a Nb<sub>3</sub>GaC<sub>2</sub>(10-12) slab in P6<sub>3</sub>/mmc was studied in ML-r²SCAN, where its E<sub>surf</sub> equals 2.3 J/m².
Within ML-r²SCAN, a Pt<sub>6</sub>AlGe<sub>2</sub>(11-21) slab in P-62m is found to have an E<sub>surf</sub> of 1.3 J/m².
Within ML-r2SCAN+rVV10, a CsCuTe<sub>2</sub>(103) slab in P4/nmm is found to have an E<sub>surf</sub> of 0.3 J/m².
The (010) surface of RbW2O6 in Cmmm was studied in ML-r²SCAN, where its E<sub>surf</sub> equals 0.3 J/m².
an Al<sub>2</sub>CrTe<sub>4</sub>(01-12) slab in P-3m1 was studied in ML-r²SCAN, where its E<sub>surf</sub> equals 0.3 J/m².
a Sc<sub>4</sub>CrSi<sub>8</sub>Tc<sub>6</sub>Os<sub>3</sub>(10-2) slab in P2<sub>1</sub>/c was studied in ML-r²SCAN, where its E<sub>surf</sub> equals 2.2 J/m².
a Zn<sub>2</sub>MoO<sub>5</sub>(120) slab in Ama2 was studied in ML-r²SCAN, where its E<sub>surf</sub> equals 0.5 J/m².
a CeCuTeS(011) slab in P2<sub>1</sub>/c was studied in ML-r²SCAN, where its E<sub>surf</sub> equals 0.5 J/m².